# Estimates from a network trained on simulations for known or invented materials (not first-principles results)

monoclinic Ag4Fe3 (#15)
functional: ML-GGA-PBEsol
resistivity ρ at 300 K: 7.8 uOhm cm

tetragonal CdMg8O5S4 (#132)
functional: ML-r²SCAN+rVV10
hole mass: 0.92 mₑ

C2/m gallium oxide (100)/Fm-3m lead sulfide (100) heterojunction, coincidence cell 2
functional: ML-r²SCAN+rVV10 with HSE06 band edges
VBM of Ga2O3 relative to PbS: -3.18 eV

monoclinic Cs2Te5(001) surface (#15)
functional: an ML model of the study of adsorption in HSE06+D4 (starting from r²SCAN+rVV10's structures)
ΔE_ads(CO) at the HSE06-D4 level: -0.15 eV